| Compound | Symmetry | Method | Remark | Result |
|---|---|---|---|---|
| C20Na16Br2CuN8O8 | P-1 | ML-HSE06 | - | estimated bandgap energy 2.71 eV |
| Sr (111) bonded to anti-CdI2-structured Ta2C (01−12) | - | ML-r2SCAN+rVV10 | this method failed a lab check | work of interfacial separation per unit area 1.92 J/m² |